Calculated results with some random noise added

formula	symmetry	system	theory	remark	result
beta-gallium(III) oxide	-	Fe_Ga-Si_Ga associate	approximate DFT-HSE06	-	complex binding energy (positive if bound) for Fe_Ga^0 + Si_Ga^+1 ⇌ (Fe_Ga–Si_Ga)^+1 0.47 eV
silicon (Si)	-	Te_Si-O_i associate	approximate DFT-HSE06	-	complex binding energy (positive if bound) for neutral pair from neutral constituents 0.09 eV
aluminum nitride (AlN)	-	B_Al-O_N associate	approximate DFT-HSE06	-	complex binding energy (positive if bound) for neutral pair from neutral constituents 1.57 eV
4H-silicon carbide	P63mc, hexagonal	Cl_C-Sc_Si associate	approximate DFT-HSE06	-	complex binding energy (positive if bound) for neutral pair from neutral constituents 2.9 eV
m-zirconium dioxide	-	C_O-V_O associate	approximate DFT-HSE06	C_O–v_O(+8) is lower with its parts further apart; the host may rearrange around C_O–v_O(+8); C_O–v_O(+8) may not be converged; C_O(+6) may not be converged	complex binding energy (positive if bound) for C_O^+6 + V_O^+2 ⇌ (C_O–V_O)^+8 -2.14 eV
ordered Hf0.5Zr0.5O2	Pc, monoclinic	Mg_Hf-Ti_Hf associate, alloy in an ordered configuration	approximate DFT-HSE06	-	complex binding energy (positive if bound) for Mg_Hf^-2 + Ti_Hf^-1 ⇌ (Mg_Hf–Ti_Hf)^-3 -0.1 eV
wurtzite GaN	P63mc	Fe on Ga's site next to a vacancy of N	approximate DFT-HSE06	-	complex binding energy (positive if bound) for Fe_Ga^0 + V_N^+3 ⇌ (Fe_Ga–V_N)^+3 -0.41 eV
alpha-aluminum oxide	-	Ti_Al-H_i associate	approximate DFT-HSE06	-	complex binding energy (positive if bound) for Ti_Al^0 + H_i^-1 ⇌ (Ti_Al–H_i)^-1 1.55 eV